Estimates for ideal, clean interfaces

According to ML-predicted r²SCAN+rVV10, CaSO₄ (010) on a K₂PdCl₄ (001) substrate has an ideal work of separation (W_sep) of 0.3 J m⁻². At the ML-predicted r²SCAN+rVV10 level, WC (101̄1) on a CoF₂ (100) substrate (remark: this method failed a lab check: work of separation) shows an ideal work of separation (W_sep) of 2 J m⁻². According to ML-predicted r²SCAN+rVV10, Pb (100) on a TbZn (110) substrate has an ideal work of separation (W_sep) of 1.6 J m⁻². According to ML-predicted r²SCAN+rVV10, NbIr (101) on an In (001) substrate has an ideal work of separation (W_sep) of 2.3 J m⁻². At the ML-predicted r²SCAN+rVV10 level, YPt₃ (111) on an As₂Te₃ (100) substrate (remark: this method failed a lab check: work of separation) shows an ideal work of separation (W_sep) of 1.7 J m⁻². According to ML-predicted r²SCAN+rVV10, a film of Na (110) on X1 oxyorthosilicate-type La₂SiO₅ (100) (remark: this method failed a lab check: a work of adhesion's change between two substrates) has a separation work of 0.7 J m⁻². According to ML-predicted r²SCAN+rVV10, R-3m Bi(0001) on P42/mbc PdSe(100) (remark: this method failed a lab check: work of separation) has an ideal work of separation (W_sep) of 0.8 J m⁻². According to ML-predicted r²SCAN+rVV10, Rh(111) on PbF2(111) (fluorite structure) (remark: this method failed a lab check: a work of adhesion's change between two substrates) has a separation work of 0.9 J m⁻². According to ML-predicted r²SCAN+rVV10, WN (0001) on a Ta₅Si₃ (101) substrate has an ideal work of separation (W_sep) of 6.2 J m⁻². According to ML-predicted r²SCAN+rVV10, Fm-3m Rh(110) on P63/mmc TlInS2(10-10) (remark: this method failed a lab check: work of separation) has an ideal work of separation (W_sep) of 2.2 J m⁻². At the ML-predicted r²SCAN+rVV10 level, a film of Ir (111) on Si-terminated X1 oxyorthosilicate-type La₂SiO₅ (010) (remark: this method failed a lab check: a work of adhesion's change between two substrates) shows a separation work of 1.1 J m⁻². At the ML-predicted r²SCAN+rVV10 level, HfN (100) on a Ti₂GaC (101̄0) substrate shows an ideal work of separation (W_sep) of 3.1 J m⁻². At the ML-predicted r²SCAN+rVV10 level, Pt₂Si₃ (101̄0) on a LaMg₃ (100) substrate shows an ideal work of separation (W_sep) of 2.6 J m⁻². According to ML-predicted r²SCAN+rVV10, PrCd (100) on a LaS (100) substrate has an ideal work of separation (W_sep) of 1.1 J m⁻². According to ML-predicted r²SCAN+rVV10, NiMnSb (111) on a PtSi (011) substrate has an ideal work of separation (W_sep) of 2.9 J m⁻². At the ML-predicted r²SCAN+rVV10 level, Pm-3m YAg(110) on P63/mmc Pt2B(0001) shows an ideal work of separation (W_sep) of 3.8 J m⁻². At the ML-predicted r²SCAN+rVV10 level, a film of CuAu (101) on Ti-terminated 211 MAX-type Ti₂GaC (0001) (remark: this method has passed no lab check, and failed one on pairs that react) shows a separation work of 4.1 J m⁻². According to ML-predicted r²SCAN+rVV10, a film of Hf (0001) on MnP-type NiGe (011) (remark: this method has passed no lab check, and failed one on pairs that react) has a separation work of 3.9 J m⁻². At the ML-predicted r²SCAN+rVV10 level, LuMg (100) on a CoSi₂ (110) substrate shows an ideal work of separation (W_sep) of 3.6 J m⁻². According to ML-predicted r²SCAN+rVV10, BaAg₂ (112) on a NdSb (100) substrate has an ideal work of separation (W_sep) of 1 J m⁻². At the ML-predicted r²SCAN+rVV10 level, a film of Al (001) on rutile-type IrO₂ (110) (remark: this method has passed no lab check, and failed one on pairs that react) shows a separation work of 3.9 J m⁻². According to ML-predicted r²SCAN+rVV10, a film of RuAl (110) on MnP-type NiGe (111) (remark: this method has passed no lab check, and failed one on pairs that react) has a separation work of 3.7 J m⁻². At the ML-predicted r²SCAN+rVV10 level, Sn (110) on an Yb (110) substrate shows an ideal work of separation (W_sep) of 2.3 J m⁻². At the ML-predicted r²SCAN+rVV10 level, P63/mmc InGaO3(11-20) on Pnnm FeAs2(101) shows an ideal work of separation (W_sep) of 1.5 J m⁻².